Output of a DFT surrogate for materials that may not exist (not calculations)

[ML-DFT (r2SCAN)] CaMn3Sn2(201) (space group No. 12): WF = 3.42 eV
[ML-DFT (r2SCAN)] CoOF(011) (space group No. 14): WF = 6.43 eV
[ML-DFT (r2SCAN)] CuCr2Se4 (space group Fd-3m), (111) surface: WF = 4.88 eV
[ML-r²SCAN+rVV10] La4GeP2(023) (space group No. 63): WF = 2.81 eV
[ML-DFT (r2SCAN)] Mg5Pt4Ge10 (space group P4/mbm), (221) surface: WF = 4.25 eV
[ML-DFT (r2SCAN)] CaGe2(116) (space group No. 141): WF = 3.78 eV
[ML-r²SCAN+rVV10] KLa2Ge2Bi7(100) (space group No. 29): WF = 3.63 eV
[ML-DFT (r2SCAN)] Hf2CuGe4(151) (space group No. 63): WF = 4.41 eV
[ML-DFT (r2SCAN)] Zr3Tc(11-22) (space group No. 194): WF = 3.62 eV
[ML-DFT (r2SCAN)] LaAg7Ga5 (space group Imm2), (132) surface: WF = 4.08 eV
[ML-DFT (r2SCAN)] Gd2Cd4BPd (space group Cmcm), (131) surface: WF = 3.73 eV
[ML-DFT (r2SCAN)] ZnMn4S8(331) (space group No. 216): WF = 5.52 eV